Estimates, from a fitted model

# ML-estimated static dielectric constant ε_s; ML-estimated band gap [electronvolts]; ML-estimated Debye temperature θ_D [K]; ML-estimated melting temperature T_m [K]; ML-estimated compression modulus [gigapascals]
KRbMoH4O6 is 6.0, 4.4, 250, 660, 21
Ba6Tb3Ta3TeO20 is 34.5, 3.7, 380, 2375, 140
Ba2Tb0.3Eu0.7NbCe0.018O6.04 is 39.6, 3.6, 380, 2352, 130
Li2HfO3 is 17.8, 5.9, 490, 2058, 100
Sr2NiAs2O8 [P2_1/c, monoclinic] is 9.0, 3.8, 390, 1682, 80
OsS0.06Se1.94 is 20.0, 1.2, 350, 1830, 170
DyMnNbO6 [Pbcn, orthorhombic] is 23.0, 2.1, 480, 1903, 160
K2Te10Pt6O27 is 12.2, 2.5, 220, 1040, 43
Ta2Cu4O9 is 14.9, 2.4, 370, 1646, 110
Te0.1W0.9O2 is 18.9, 1.2, 350, 1639, 160
KV2O5 is 9.3, 0.75, 350, 1165, 38
ClF [Cmc2_1, orthorhombic] is 3.64, 3.7, 170, 175, 7.6
CaSr2Pd3O6 is 12.4, 1.3, 360, 1678, 110
AlNbO6Ti is 25.6, 3.5, 710, 1878, 190
La2Na2Y2TeO10 is 17.4, 4.1, 430, 1993, 120
Al0.18Sc0.82N [P6_3mc, hexagonal] is 33.9, 2.1, 800, 2527, 200
TmTaSiO6 is 16.7, 4.7, 470, 2047, 160
Zn4Sb2O9 is 12.2, 3.5, 440, 1716, 160
BaTa2O6 is 51, 3.7, 390, 2168, 130
CeZrNbO6 is 30.4, 2.6, 440, 2176, 130
BaSr15P9F5 is 17.3, 1.6, 290, 1580, 47
EuMoS3 is 16.5, 0.63, 300, 1606, 80
YMg2TaO6 is 17.1, 4.9, 530, 2226, 160
IrRu3S8 is 16.9, 1.3, 500, 1776, 190
Bi0.19Dy0.81VO4 is 15.4, 3.1, 380, 1802, 130
K2MgSi2O6 is 6.5, 7.2, 530, 1440, 72
SrBe2P2O8 is 7.0, 8.0, 560, 1588, 76
CaLaFeO4 is 27.0, 2.5, 470, 1956, 140
NCl5 is 4.08, 3.3, 160, 221, 7.8
CoTeReO6 is 11.7, 3.0, 300, 1026, 60
YAgTeSO8 is 10.2, 3.5, 350, 1196, 80
Cs3TlCl6 is 7.6, 3.4, 110, 734, 12